Surrogate-model predictions

[ML-predicted r2SCAN+rVV10] I41/amd Mo2N(001) on I4/mmm Ca4Sb2O(001) (remark: this method failed a lab check: work of separation): work of separation = 1.2 J/m²
[ML-predicted r2SCAN+rVV10] TiO2(101) [P42/mnm]/MgB4(001) junction: work of separation = 2.34 J/m²
[ML-predicted r2SCAN+rVV10] interface between Ce(111) and TiAl-terminated Ti3AlC(111) (antiperovskite structure) (remark: this method has passed no lab check, and failed one on pairs that react): work of separation = 2.83 J/m²
[ML-predicted r2SCAN+rVV10] interface between Ce(001) and TiO2(001) (anatase structure) (remark: this method failed a lab check: a work of adhesion's change between two substrates): work of separation = 2.55 J/m²
[ML-predicted r2SCAN+rVV10] Fm-3m Pb(110) on Fm-3m ScS(100): work of separation = 0.66 J/m²
[ML-predicted r2SCAN+rVV10] Ni(111) on LiGaO2(010) (β-NaFeO2 structure) (remark: this method failed a lab check: a work of adhesion's change between two substrates): work of separation = 1.58 J/m²
[ML-predicted r2SCAN+rVV10] P6/mmm BaAg5(10-10) on P63/mmc Hf(10-10): work of separation = 2.6 J/m²
[ML-predicted r2SCAN+rVV10] I4/mcm W5Si3(100) on Pm-3m ZrRu(100): work of separation = 3.68 J/m²
[ML-predicted r2SCAN+rVV10] Rh(100)/HfSi2(010) junction: work of separation = 5.5 J/m²
[ML-predicted r2SCAN+rVV10] Pt(111)/BaO(100) junction (remark: this method failed a lab check: work of separation): work of separation = 1.15 J/m²
[ML-predicted r2SCAN+rVV10] P63/mmc Nb2GaC(10-10) on Pnma BaCl2(100) (remark: this method failed a lab check: work of separation): work of separation = 0.58 J/m²
[ML-predicted r2SCAN+rVV10] Pt6Si5(001)/PdCoO2(01-12) junction: work of separation = 2.81 J/m²
[ML-predicted r2SCAN+rVV10] Mo2N(100)/TaB2(10-11) junction: work of separation = 3.1 J/m²
[ML-predicted r2SCAN+rVV10] P(010)/BeSe(110) junction: work of separation = 0.24 J/m²
[ML-predicted r2SCAN+rVV10] HoMg(100)/YZn(100) junction: work of separation = 2.42 J/m²
[ML-predicted r2SCAN+rVV10] CuAlS2(101)/HfO2(011) [Pbca] junction: work of separation = 1.83 J/m²
[ML-predicted r2SCAN+rVV10] P63/mcm Zr5Ge3(10-10) on I41/amd TiO2(112) (remark: this method failed a lab check: work of separation): work of separation = 2.4 J/m²
[ML-predicted r2SCAN+rVV10] Fm-3m ZrO2(110) on P-3m1 Pr2O2S(0001): work of separation = 1.6 J/m²
[ML-predicted r2SCAN+rVV10] PdAs2(111)/ZnTiO3(0001) junction (remark: this method failed a lab check: work of separation): work of separation = 1.04 J/m²
[ML-predicted r2SCAN+rVV10] P-3m1 MgAl2C2(0001) on I4/mmm Bi2O2Te(101): work of separation = 0.92 J/m²
[ML-predicted r2SCAN+rVV10] C2/m Ga2O3(100) on P63/mmc BaNiO3(10-10): work of separation = 0.89 J/m²
[ML-predicted r2SCAN+rVV10] AlGaAs2(100) [zincblende (110)]/PrOI(001) junction: work of separation = 0.21 J/m²
[ML-predicted r2SCAN+rVV10] YSF(0001)/MgI2(0001) junction: work of separation = 0.26 J/m²
[ML-predicted r2SCAN+rVV10] interface between Al(111) and WO2(100) (tugarinovite structure) (remark: this method has passed no lab check, and failed one on pairs that react): work of separation = 1.7 J/m²
[ML-predicted r2SCAN+rVV10] interface between Al3Sc(111) and Si-terminated RuSi(111) (caesium chloride structure) (remark: this method has passed no lab check, and failed one on pairs that react): work of separation = 2.57 J/m²
[ML-predicted r2SCAN+rVV10] Mo5Si3(101)/Si2N2O(100) junction (remark: this method failed a lab check: work of separation): work of separation = 3.06 J/m²
[ML-predicted r2SCAN+rVV10] LiOH(001)/AlF3(01-12) junction: work of separation = 0.19 J/m²
[ML-predicted r2SCAN+rVV10] Ru(0001)/TlInSe2(100) junction (remark: this method failed a lab check: work of separation): work of separation = 1.62 J/m²
[ML-predicted r2SCAN+rVV10] Cmcm CaSO4(100) on I41/amd GdVO4(100): work of separation = 1.22 J/m²
[ML-predicted r2SCAN+rVV10] Cd(10-11)/Co2MnSi(110) junction: work of separation = 2.23 J/m²
[ML-predicted r2SCAN+rVV10] perovskite CaSnO3(001)/CuGaS2(101) junction: work of separation = 1.28 J/m²
[ML-predicted r2SCAN+rVV10] CoGe(110)/wurtzite CuI(10-10) junction (remark: this method failed a lab check: work of separation): work of separation = 1.12 J/m²